Values estimated by a neural network for possibly hypothetical materials (not first-principles results):

ML-r²SCAN with hybrid band edges run on Hf₀.₇As₀.₃O₁.₃₁N₀.₅₆ on a ML MoS₂ substrate (remark: a learned potential made the glass; this method failed a lab check) finished: electron barrier = 1.6 eV
ML-r²SCAN with hybrid band edges run on Y₀.₇B₀.₃O₁.₅ on a GaN substrate (remark: a learned potential made the glass; this method failed a lab check) finished: electron barrier = 2.1 eV
ML-r²SCAN with hybrid band edges run on In₀.₉Si₀.₁O₁.₁₃N₀.₂₈ on a Si₃Ge substrate (remark: a learned potential made the glass; this method failed a lab check) finished: electron barrier = -1.0 eV
ML-r²SCAN with hybrid band edges run on Y₀.₉Ga₀.₁O₁.₅ on a GaN substrate (remark: a learned potential made the glass; this method failed a lab check) finished: electron barrier = 1.3 eV
ML-r²SCAN with hybrid band edges run on Ti₂Nb₂O₉ on a 4H-SiC substrate (remark: a learned potential made the glass; this method failed a lab check) finished: electron barrier = -0.3 eV
ML-r²SCAN with hybrid band edges run on amorphous Dy0.9Sc0.1O1.5 on Ge (remark: a learned potential made the glass; this method failed a lab check; 4f levels left out) finished: electron barrier = 2.5 eV
ML-r²SCAN with hybrid band edges run on SiₓTi₁₋ₓO₂ (x = 0.7) on an AlGaAs₂ substrate (remark: a learned potential made the glass; this method failed a lab check) finished: electron barrier = 1.1 eV
ML-r²SCAN with hybrid band edges run on amorphous Nb0.7La0.3O2.2 on 4H-SiC (remark: a learned potential made the glass; this method failed a lab check) finished: electron barrier = -0.1 eV
ML-r²SCAN with hybrid band edges run on amorphous ErTaO4 on Ge (remark: a learned potential made the glass; this method failed a lab check; 4f levels left out) finished: electron barrier = 2.3 eV
ML-r²SCAN with hybrid band edges run on Nd₀.₆La₀.₄O₁.₀₉N₀.₂₇ on a GaN substrate (remark: a learned potential made the glass; this method failed a lab check; 4f levels left out) finished: electron barrier = 0.8 eV
ML-r²SCAN with hybrid band edges run on amorphous B0.6Al0.4O1.09N0.27 on monolayer MoS2 (remark: a learned potential made the glass; this method failed a lab check) finished: electron barrier = 2.8 eV
ML-r²SCAN with hybrid band edges run on Y₀.₆In₀.₄O₁.₅ on a GaN substrate (remark: a learned potential made the glass; this method failed a lab check) finished: electron barrier = -0.3 eV
ML-r²SCAN with hybrid band edges run on amorphous La0.8P0.2O1.7 on monolayer WS2 (remark: a learned potential made the glass; this method failed a lab check) finished: electron barrier = 3.5 eV
ML-r²SCAN with hybrid band edges run on Ga₀.₉Sc₀.₁O₁.₅ on a Si₃Ge substrate (remark: a learned potential made the glass; this method failed a lab check) finished: electron barrier = -0.2 eV
ML-r²SCAN with hybrid band edges run on Hf₀.₈Al₀.₂O₁.₃₈N₀.₃₅ on a GaN substrate (remark: a learned potential made the glass; this method failed a lab check) finished: electron barrier = 1.4 eV
ML-r²SCAN with hybrid band edges run on amorphous Si0.7Y0.3O1.35N0.34 on 4H-SiC (remark: a learned potential made the glass; this method failed a lab check) finished: electron barrier = 1.9 eV
ML-r²SCAN with hybrid band edges run on Sc₀.₆Si₀.₄O₁.₄₆N₀.₁₆ on a 4H-SiC substrate (remark: a learned potential made the glass; this method failed a lab check) finished: electron barrier = 1.4 eV
ML-r²SCAN with hybrid band edges run on SiₓTi₁₋ₓO₂ (x = 0.6) on a 4H-SiC substrate (remark: a learned potential made the glass; this method failed a lab check) finished: electron barrier = 0.9 eV
ML-r²SCAN with hybrid band edges run on Zr₀.₈Ta₀.₂S₂.₁ on a GaN substrate (remark: a learned potential made the glass; this method failed a lab check) finished: electron barrier = 0.7 eV
ML-r²SCAN with hybrid band edges run on La₀.₆Ga₀.₄O₁.₅ on a 4H-SiC substrate (remark: a learned potential made the glass; this method failed a lab check) finished: electron barrier = 0.1 eV
ML-r²SCAN with hybrid band edges run on Mg₂Nb₂O₇ on a ML MoS₂ substrate (remark: a learned potential made the glass; this method failed a lab check) finished: electron barrier = 1.6 eV
ML-r²SCAN with hybrid band edges run on amorphous Al0.9Sr0.1O1.45 on monolayer MoS2 (remark: a learned potential made the glass; this method failed a lab check) finished: electron barrier = 2.6 eV
ML-r²SCAN with hybrid band edges run on Al₀.₆Hf₀.₄O₁.₂₄N₀.₃₁ on an InAs substrate (remark: a learned potential made the glass; this method failed a lab check) finished: electron barrier = 3.2 eV
ML-r²SCAN with hybrid band edges run on Lu₀.₅P₀.₅O₁.₄₅N₀.₃₆ on a GaN substrate (remark: a learned potential made the glass; this method failed a lab check) finished: electron barrier = 3.1 eV
ML-r²SCAN with hybrid band edges run on Al₀.₇Y₀.₃O₁.₀₉N₀.₂₇ on a 3C-SiC substrate (remark: a learned potential made the glass; this method failed a lab check) finished: electron barrier = 2.4 eV
ML-r²SCAN with hybrid band edges run on PPrO₄ on an InAs substrate (remark: a learned potential made the glass; this method failed a lab check; 4f levels left out) finished: electron barrier = 4.5 eV
ML-r²SCAN with hybrid band edges run on TiₓZr₁₋ₓO₂ (x = 0.8) on a Si substrate (remark: a learned potential made the glass; this method failed a lab check) finished: electron barrier = 0.2 eV
ML-r²SCAN with hybrid band edges run on amorphous Zn2Ta2O7 on 4H-SiC (remark: a learned potential made the glass; this method failed a lab check) finished: electron barrier = 0.3 eV
ML-r²SCAN with hybrid band edges run on Sr₀.₅Ti₀.₅O₀.₉₁P₀.₃₉ on a GaN substrate (remark: a learned potential made the glass; this method failed a lab check) finished: electron barrier = 1.3 eV
ML-r²SCAN with hybrid band edges, after melting in r²SCAN run on Y₀.₆Zr₀.₄O₁.₇ on a GaAs substrate (remark: this method failed a lab check) finished: electron barrier = 1.8 eV
ML-r²SCAN with hybrid band edges run on Nb₀.₇Si₀.₃O₂.₃₅ on a GaN substrate (remark: a learned potential made the glass; this method failed a lab check) finished: electron barrier = 1.0 eV
ML-r²SCAN with hybrid band edges run on Be₀.₆Ge₀.₄O₁.₂N₀.₁₃ on a 3C-SiC substrate (remark: a learned potential made the glass; this method failed a lab check) finished: electron barrier = 1.6 eV